Estimated by a model fitted to DFT

CuAu-type InGaAs2, Y–S complex (Y(In)–S(As)), ordered arrangement of the alloy atoms by ML-estimated HSE06 -> association energy for (S(As)–Y(In))^{•} formed from S(As)^{•} + Y(In)^{×} (positive means attraction) 0.2 eV
polar orthorhombic hafnium(IV) oxide (Pca21), vacancy–Lu complex (V(O)–Lu(Hf)) by ML-HSE06 (remark: shallow levels aren't counted) -> (−1/−3) charge transition level above the VBM 5.5 eV
HfZrO4 (hafnium zirconate) (Pc), Sr–Sb complex (Sr(Hf)–Sb(Hf)), ordered arrangement of the alloy atoms by ML-estimated HSE06 (remark: shallow levels aren't counted) -> (+2/+1) charge transition level above the VBM 0.53 eV
InP (indium monophosphide), W–B complex (W(In)–B(In)) by surrogate HSE06 -> association energy for (B(In)–W(In))^{•••} formed from B(In)^{×} + W(In)^{•••} (positive means attraction) 0.04 eV
rock-salt tantalum(IV) carbide, V(C)-mediated Au(C) diffusion by surrogate r2SCAN -> migration barrier 4.03 eV
c-boron nitride, Mg–Ga complex (Mg(B)–Ga(B)) by estimated HSE06 (remark: shallow levels aren't counted) -> (0/−1) charge transition level above the VBM 1.04 eV
alpha-aluminum(III) oxide, Ge–Be complex (Ge(Al)–Be(Al)) by estimated HSE06 -> association energy for Fermi level in the middle of the gap (positive means attraction) 0.72 eV
rutile tin(IV) oxide, Na–Ga complex (Na(i)–Ga(Sn)) by surrogate HSE06 -> association energy for neutral pair from neutral constituents (positive means attraction) 2.87 eV
c-diindium trioxide, S–Na complex (S(O)–Na(In)) by ML-estimated HSE06 -> association energy for (Na(In)–S(O))^{•••••} formed from Na(In)′ + S(O)^{••••••} (positive means attraction) 5.08 eV
ZnTe (zinc telluride), V(Zn)-mediated Sc(Zn) diffusion, -1 charge state by ML-estimated r2SCAN -> migration barrier 1.33 eV
Ge (germanium), V(Ge)-mediated P(Ge) diffusion, +2 charge state by surrogate r2SCAN -> migration barrier 1.48 eV
4H-carborundum (P63mc), O–Co complex (O(C)–Co(Si)) by ML-predicted HSE06 -> association energy for (Co(Si)–O(C))^{•} formed from Co(Si)′ + O(C)^{••} (positive means attraction) 2.13 eV
MgO (Fm-3m), Sc migration by the interstitial mechanism, rock-salt, charge +1 by ML-estimated r2SCAN -> migration barrier 1.05 eV
cubic yttrium sesquioxide (Ia-3), Li–Ti complex (Li(i)–Ti(Y)) by estimated HSE06 -> association energy for (Ti(Y)–Li(i))^{×} formed from Ti(Y)′ + Li(i)^{•} (positive means attraction) 0.78 eV
rhombohedral perovskite lanthanum aluminium oxide, Mn–Mg complex (Mn(i)–Mg(Al)) by estimated HSE06 -> association energy for (Mg(Al)–Mn(i))^{•} formed from Mg(Al)′ + Mn(i)^{••} (positive means attraction) 0.66 eV
GaAs (gallium monoarsenide), vacancy–Lu complex (V(As)–Lu(Ga)) by surrogate HSE06 (remark: shallow levels aren't counted) -> (+1/−1) charge transition level above the VBM 0.73 eV